Estimated by a model fitted to DFT

Compound; Functional; Remark; Ideal work of separation [J/m2]
rhombohedral CdCl2(0001) on a cubic NaI(100) substrate; ML-estimated r2SCAN+rVV10; -; 0.16
P6/mmm BaAg5(11-21) on Cmc21 Zn2PN3(100); ML-estimated r2SCAN+rVV10; this method failed a lab check: work of separation; 1.19
cubic Au(111) on a cubic YbHg(110) substrate; ML-estimated r2SCAN+rVV10; -; 2.57
cubic CoSi2(111) on a cubic Ni3Si(111) substrate; ML-estimated r2SCAN+rVV10; -; 3.52
orthorhombic InSbS3(001) on an orthorhombic Ca2Ge(001) substrate; ML-estimated r2SCAN+rVV10; -; 1.6
Al(111) on YTaO4(010) (M′-fergusonite structure); ML-estimated r2SCAN+rVV10; this method failed a lab check: a work of adhesion's change between two substrates; 0.83
Pm-3n V3Si(100) on Fm-3m Cs2ZrCl6(100); ML-estimated r2SCAN+rVV10; this method failed a lab check: work of separation; 0.43
R-3 Ba2BiSbO6(10-14) on I-42d CdSnAs2(110); ML-estimated r2SCAN+rVV10; -; 0.67
cubic RbI(110) on an orthorhombic Si2N2O(110) substrate; ML-estimated r2SCAN+rVV10; -; 0.47
R-3m CdCN2(01-12) on Cmcm YBO3(100); ML-estimated r2SCAN+rVV10; -; 1.21
orthorhombic FeB(110) on a hexagonal GdInO3(10-10) substrate; ML-estimated r2SCAN+rVV10; this method failed a lab check: work of separation; 1.73
Pm-3n V3Sb(111) on Fm-3m Li2S(111); ML-estimated r2SCAN+rVV10; this method failed a lab check: work of separation; 1.63
tetragonal Zr2Ni(211) on a cubic HfN(100) substrate; ML-estimated r2SCAN+rVV10; -; 2.8
hexagonal Tb(0001) on a rhombohedral Ti8C5(0001) substrate; ML-estimated r2SCAN+rVV10; -; 3.56
cubic CuAu3(111) on a cubic Pd3Sn(111) substrate; ML-estimated r2SCAN+rVV10; -; 2.72
tetragonal YSi2(001) on an orthorhombic PtGe2(101) substrate; ML-estimated r2SCAN+rVV10; -; 2
Fm-3m TiC(100) on P63/mmc Zr2N2S(0001); ML-estimated r2SCAN+rVV10; this method failed a lab check: work of separation; 2.01
P-6m2 WC(11-20) on Pmmn Ag3Sn(001); ML-estimated r2SCAN+rVV10; -; 2.45
tetragonal WB(001) on a tetragonal PtS(101) substrate; ML-estimated r2SCAN+rVV10; this method failed a lab check: work of separation; 1.96
rhombohedral PdCoO2(0001) on an orthorhombic IrGe(001) substrate; ML-estimated r2SCAN+rVV10; -; 4.05
rhombohedral Sr2NI(0001) on a cubic CaS(100) substrate; ML-estimated r2SCAN+rVV10; -; 0.2
cubic VTc(111) on an orthorhombic TiSi(001) substrate; ML-estimated r2SCAN+rVV10; -; 4.05
orthorhombic Ni2Ge(100) on an orthorhombic Ba2ZnSb2(010) substrate; ML-estimated r2SCAN+rVV10; this method failed a lab check: work of separation; 1.41
MoB2(10−14)/Ce(001) interface; ML-estimated r2SCAN+rVV10; this method has passed no lab check, and failed one on pairs that react; 3.44
monoclinic MoTe2(001) on a rhombohedral RbHoO2(10-11) substrate; ML-estimated r2SCAN+rVV10; this method failed a lab check: work of separation; 0.36
Fm-3m Yb(111) on C2/m ZnV2O6(201); ML-estimated r2SCAN+rVV10; this method failed a lab check: work of separation; 3.42
cubic Cu3Au(100) on a tetragonal Dy2O2Te(102) substrate; ML-estimated r2SCAN+rVV10; this method failed a lab check: work of separation; 1.36
cubic NaCl(110) on a cubic KI(110) substrate; ML-estimated r2SCAN+rVV10; -; 0.34
YVO4(110)/Ca(111) interface; ML-estimated r2SCAN+rVV10; this method failed a lab check: a work of adhesion's change between two substrates; 1.36
hexagonal Tc(10-10) on a cubic Mo3Ge(111) substrate; ML-estimated r2SCAN+rVV10; -; 4.79
hexagonal Sr(0001) on a cubic Pd(100) substrate; ML-estimated r2SCAN+rVV10; -; 2.96
cubic LiGa(110) on a rhombohedral GeTe(11-20) substrate; ML-estimated r2SCAN+rVV10; this method failed a lab check: work of separation; 0.95